Estimates for ideal, clean interfaces

With ML-estimated r2SCAN+rVV10, we obtain for cubic LaH2(111)/rhombohedral RbErS2(0001) (remark: this method failed a lab check: work of separation) a work of separation of 0.2 J m⁻².
With ML-estimated r2SCAN+rVV10, we obtain for tetragonal Mo5Si3(101)/hexagonal Ta2GaC(0001) a work of separation of 4.9 J m⁻².
With ML-estimated r2SCAN+rVV10, we obtain for sillenite Bi12GeO20(100)/B1 NaI(100) a work of separation of 0.4 J m⁻².
With ML-estimated r2SCAN+rVV10, we obtain for TiN(001)/KBr(001) (remark: this method failed a lab check: a work of adhesion's change between two substrates) a work of separation of 0.3 J m⁻².
With ML-estimated r2SCAN+rVV10, we obtain for fcc Cu(100)/δ-Ni2Si(001) a work of separation of 3.6 J m⁻².
With ML-estimated r2SCAN+rVV10, we obtain for sodalite-type Ca4Al6O13(100)/cubic GaSb(100) a work of separation of 0.7 J m⁻².
Calculations on orthorhombic PdSi(011)/monoclinic NbSb2(20-1) with ML-estimated r2SCAN+rVV10 yield a work of separation of 1.6 J m⁻².
With ML-estimated r2SCAN+rVV10, we obtain for tetragonal W2B(001)/fcc Rh(100) a work of separation of 6.9 J m⁻².
With ML-estimated r2SCAN+rVV10, we obtain for orthorhombic CuTe(001)/ferroelectric orthorhombic HfO2(100) (remark: this method failed a lab check: work of separation) a work of separation of 0.3 J m⁻².
Calculations on trigonal SiTe2(0001)/tetragonal Hf2Si(001) with ML-estimated r2SCAN+rVV10 yield a work of separation of 3.2 J m⁻².
Calculations on P42/mnm IrO2(110) on P213 CoSi(100) with ML-estimated r2SCAN+rVV10 yield a work of separation of 2.8 J m⁻².
Calculations on tetragonal FePt(001)/orthorhombic AlInN2(010) [wurtzite (10-10)] with ML-estimated r2SCAN+rVV10 (remark: this method failed a lab check: work of separation) yield a work of separation of 2.7 J m⁻².
Calculations on trigonal Sc2C(10-10)/orthorhombic Ca3SiO(110) with ML-estimated r2SCAN+rVV10 (remark: this method failed a lab check: work of separation) yield a work of separation of 1.2 J m⁻².
Calculations on tetragonal HfH2(101)/monoclinic AlGa3N4(010) [wurtzite (11-20)] with ML-estimated r2SCAN+rVV10 (remark: this method failed a lab check: work of separation) yield a work of separation of 2 J m⁻².
With ML-estimated r2SCAN+rVV10, we obtain for Cmce CoGe2(201) on R-3m Bi4Se3(0001) a work of separation of 0.8 J m⁻².
Calculations on CuAu(101) on CaWO4(001) (scheelite structure) with ML-estimated r2SCAN+rVV10 (remark: this method failed a lab check: a work of adhesion's change between two substrates) yield a work of separation of 0.4 J m⁻².
With ML-estimated r2SCAN+rVV10, we obtain for monoclinic ZrTe3(10-1)/perovskite YScO3(100) (remark: this method failed a lab check: work of separation) a work of separation of 0.9 J m⁻².
With ML-estimated r2SCAN+rVV10, we obtain for stannite Cu2CdSnTe4(001)/cubic BaZrO3(100) a work of separation of 0.8 J m⁻².
With ML-estimated r2SCAN+rVV10, we obtain for β-WP2(010)/trigonal CaI2(0001) (remark: this method failed a lab check: work of separation) a work of separation of 0.2 J m⁻².
Calculations on cubic HfB12(110)/pyrochlore Bi2Ru2O7(110) with ML-estimated r2SCAN+rVV10 yield a work of separation of 3.4 J m⁻².
With ML-estimated r2SCAN+rVV10, we obtain for Cmcm HfGe2(010) on Pm-3m ThRh3(110) a work of separation of 4.2 J m⁻².
With ML-estimated r2SCAN+rVV10, we obtain for tetragonal Ba2OTe(001)/trigonal Ge2Sb2Te5(0001) a work of separation of 0.4 J m⁻².
Calculations on cubic Co2MnSi(111)/rock-salt KH(100) with ML-estimated r2SCAN+rVV10 (remark: this method failed a lab check: work of separation) yield a work of separation of 1.1 J m⁻².
Calculations on hexagonal Hf(10-11)/monoclinic Sb2AsS2(20-1) with ML-estimated r2SCAN+rVV10 (remark: this method failed a lab check: work of separation) yield a work of separation of 2.9 J m⁻².